Surrogate-model predictions

surrogate HSE06 gives a nearest-neighbor Nb<sub>Hf</sub>–Nb<sub>Hf</sub> pair in monoclinic HfO<sub>2</sub> a binding energy (positive if bound) for (Nb<sub>Hf</sub>-Nb<sub>Hf</sub>)<sup>••</sup> formed from Nb<sub>Hf</sub><sup>•</sup> + Nb<sub>Hf</sub><sup>•</sup> of -0.13 eV.
ML-predicted HSE06 gives a nearest-neighbor Li<sub>i</sub>–K<sub>C</sub> pair in 4H-SiC a binding energy (positive if bound) for (K<sub>C</sub>-Li<sub>i</sub>)′ formed from K<sub>C</sub>′′ + Li<sub>i</sub><sup>•</sup> of 2.06 eV.